Rough figures, taken from calculations and perturbed at random.

Evaluating the pairing energy (energy cost of separating the pair) for E_F = E_v + E_g/2 for the complex formed by an O-for-N substitution and a Sc-for-Al substitution (O(N)–Sc(Al)) in 2H-aluminum nitride with approximate HSE gives 0.4 eV.
With exchange and correlation described by approximate HSE, the pairing energy (energy cost of separating the pair) for n-type limit, E_F = E_c for Ga on Zn's site next to a vacancy of O in wurtzite ZnO (P63mc) is -0.4 eV.
For the complex formed by a C-for-N substitution and a Si-for-B substitution (C(N)–Si(B)) in c-boron nitride, the pairing energy (energy cost of separating the pair) for E_F = E_v + E_g/2 at the approximate HSE level of theory is 1.12 eV.
The approximate HSE number for the pairing energy (energy cost of separating the pair) for (Si(Hf)-Ti(Hf))³⁻ from Si(Hf)²⁻ + Ti(Hf)⁻ of the complex formed by a Si-for-Hf substitution and a Ti-for-Hf substitution (Si(Hf)–Ti(Hf)) in ferroelectric orthorhombic hafnia is -0.1 eV.
If approximate r²SCAN is used for the complex formed by an Y-for-Hf substitution and an Y-for-Hf substitution (Y(Hf)–Y(Hf)) in monoclinic ordered Hf₀.₅Zr₀.₅O₂ (No. 7, ordered mixed crystal), the resulting pairing energy (energy cost of separating the pair) for (Y(Hf)-Y(Hf))⁰ from Y(Hf)⁰ + Y(Hf)⁰ is -0.33 eV.
The approximate r²SCAN data give the pairing energy (energy cost of separating the pair) for (C(As)-C(As))²⁻ from C(As)⁻ + C(As)⁻ for the complex formed by a C-for-As substitution and a C-for-As substitution (C(As)–C(As)) in zinc-blende aluminum arsenide as -0.86 eV.
In the approximate HSE description of the complex formed by a Ge-for-In substitution and a Sn-for-In substitution (Ge(In)–Sn(In)) in bixbyite indium(III) oxide, the pairing energy (energy cost of separating the pair) for E_F = E_v + E_g/2 is -0.25 eV.
Within approximate HSE, the pairing energy (energy cost of separating the pair) for (Si(In)-V(O))³⁺ from Si(In)⁺ + V(O)²⁺ for the complex formed by a Si-for-In substitution and an O vacancy (Si(In)–V(O)) in c-indium(III) oxide comes to 0.5 eV.
Estimated pairing energy (energy cost of separating the pair) for (Ge(La)-N(O))⁵⁺ from Ge(La)⁺ + N(O)⁴⁺ for the complex formed by a Ge-for-La substitution and a N-for-O substitution (Ge(La)–N(O)) in hexagonal lanthana (No. 164) (remark: Ge_La–N_O(+5) may not be converged; N_O(+4) may not be converged) (approximate r²SCAN): 0.03 eV.
In approximate r²SCAN, the pairing energy (energy cost of separating the pair) for (C(N)-C(N))²⁻ from C(N)⁻ + C(N)⁻ associated with the complex formed by a C-for-N substitution and a C-for-N substitution (C(N)–C(N)) in sinoite (disilicon dinitride oxide) is about -0.86 eV.
Evaluating the pairing energy (energy cost of separating the pair) for E_F = E_v + E_g/2 for the complex formed by a Cl-for-O substitution and interstitial O (Cl(O)–Oᵢ) in alpha-aluminum oxide with approximate HSE gives about 0.4 eV.
As for a lanthanum–oxygen divacancy (V(La)–V(O)) in rhombohedral LAO, the pairing energy (energy cost of separating the pair) for (V(La)-V(O))⁰ from V(La)²⁻ + V(O)²⁺ with approximate HSE comes out at 0.89 eV.
Property: pairing energy (energy cost of separating the pair) for (C(O)-F(O))⁺ from C(O)⁰ + F(O)⁺; system: the complex formed by a C-for-O substitution and a F-for-O substitution (C(O)–F(O)) in monoclinic ordered Hf₀.₅Zr₀.₅O₂ (No. 7, ordered mixed crystal); approximate r²SCAN value: about 0.2 eV.
The approximate HSE result for the pairing energy (energy cost of separating the pair) for n-type limit, E_F = E_c of the complex formed by a Si-for-As substitution and the H interstitial (Si(As)–Hᵢ) in zinc-blende gallium arsenide (No. 216) is about -0.06 eV.
Within the approximate HSE approximation, the pairing energy (energy cost of separating the pair) for (N(O)-Y(Zr))⁴⁺ from N(O)⁵⁺ + Y(Zr)⁻ for the complex formed by a N-for-O substitution and an Y-for-Zr substitution (N(O)–Y(Zr)) in baddeleyite (zirconium dioxide) takes the value about 0.7 eV.
